compound	symmetry	method	formation energy [eV atom⁻¹]
Bi3TeIr3O2	Pmn21	ML-r2SCAN meta-GGA	-0.41
KCo<sub>2</sub>N<sub>2</sub>	I4/mcm	ML-r2SCAN meta-GGA	0.00
LaMg2ZnO	R-3m	ML-r2SCAN meta-GGA	-1.25
Sr2Sc2Te5	Pnma	ML-r2SCAN meta-GGA	-1.66
GaKP2O7	P21/c	ML-r²SCAN+rVV10	-2.46
zirconium carbosulfide (Zr<sub>2</sub>CS)	R-3m	ML-DFT (PBEsol)	-1.45
Cs<sub>3</sub>Cd<sub>2</sub>GeCl<sub>9</sub>	P-3m1	ML-r²SCAN+rVV10	-1.76
silicon monosulfide (SiS)	R3m	ML-r²SCAN+rVV10	-0.23
ordered In<sub>0.75</sub>Al<sub>0.25</sub>Sb	I-42m	ML-r2SCAN meta-GGA	-0.24
Sr2SnBr6	P-31m	ML-r²SCAN+rVV10	-1.84
CuPd<sub>2</sub>Ru<sub>2</sub>RhO<sub>15</sub>	P-1	ML-r2SCAN meta-GGA	-0.61
Zr<sub>3</sub>V<sub>4</sub>Ni<sub>24</sub>Pt<sub>5</sub>	P4/mmm	ML-DFT (PBEsol)	-0.36
Sc<sub>2</sub>YN<sub>3</sub>	P-3m1	ML-r²SCAN+rVV10	-2.14
Rb<sub>6</sub>CdF<sub>8</sub>	Fm-3m	ML-HSE06 hybrid DFT	-2.65
Bi<sub>8</sub>Ge<sub>5</sub>CO<sub>24</sub>	I4<sub>1</sub>	ML-r²SCANh	-1.48
K<sub>2</sub>PbThTe<sub>4</sub>	P2/m	ML-r²SCAN+rVV10	-1.21
CoPd<sub>3</sub>Cu<sub>4</sub>	Im-3m	ML-r2SCAN meta-GGA	-0.02
CuTi<sub>3</sub>Sb<sub>2</sub>	P6<sub>3</sub>/mmc	ML-r2SCAN meta-GGA	-0.39
NiCu5Zn2	Pbam	ML-r2SCAN meta-GGA	-0.08
Lu4LiN5	Immm	ML-r2SCAN meta-GGA	-1.60
BaAlO(BO<sub>3</sub>)	Ccc2	ML-HSE06 hybrid DFT	-3.00
CuIr2Ga3	P6/mmm	ML-r2SCAN meta-GGA	-0.30
Rh<sub>3</sub>Te<sub>4</sub>	R-3m	ML-r²SCAN+D4	-0.39
SrPdAg<sub>4</sub>	Pmma	ML-r2SCAN meta-GGA	-0.22